PaCs2Se3 [C2/m]; ML-HSE06; estimated bandgap energy: 2.51 eV
Hf7SiO16 [Pc]; ML-HSE06; estimated bandgap energy: 6.10 eV
GaBi5Te4 [Pmmn]; ML-HSE06; estimated bandgap energy: 0.00 eV
InNdCa3O6 [R-3c]; ML-HSE06 (remark: 4f levels left out); estimated bandgap energy: 4.68 eV
Gd2BeSiO6 [R-3]; ML-HSE06; estimated bandgap energy: 6.19 eV
Sn3HfMg2Cl14 [P1]; ML-HSE06; estimated bandgap energy: 4.10 eV
SrLu3GaRuO9 [P21/c]; ML-HSE06; estimated bandgap energy: 2.04 eV
Mo15ScK3Se5S28 [P-43m]; ML-HSE06; estimated bandgap energy: 1.67 eV
BiAtCl2 [C2/m]; ML-HSE06; estimated bandgap energy: 2.75 eV
In2Mg2CsCl7 [C2/m]; ML-HSE06; estimated bandgap energy: 4.06 eV
SnPbNa2F8 [P2/m]; ML-HSE06; estimated bandgap energy: 5.35 eV
RuHoSr2O6 [P-3m1]; ML-HSE06 (remark: 4f levels left out); estimated bandgap energy: 2.45 eV